Approximate values from a learned model for known or invented materials (not simulated directly)

PrV in P4/nmm | ML-DFT (r2SCAN) | energy of formation: 0.2 eV per atom